Learned estimates of DFT results for real and hypothetical materials (not first-principles results):

According to ML-r2SCAN meta-GGA, LaTb2FeCuNi2 (space group Cmmm) has a mean interband ε2 from 800 to 2500 nm of 40.
At the ML-r2SCAN meta-GGA level, Sr6ZnIn (space group I4/mmm) shows a mean interband ε2 from 800 to 2500 nm of 31.
At the ML-r2SCAN meta-GGA level, Sr2ZnSi3 (space group P-6m2) shows a mean interband ε2 from 800 to 2500 nm of 14.
At the ML-r2SCAN meta-GGA level, AuAg5 (space group C2/m) shows a mean interband ε2 from 800 to 2500 nm of 10.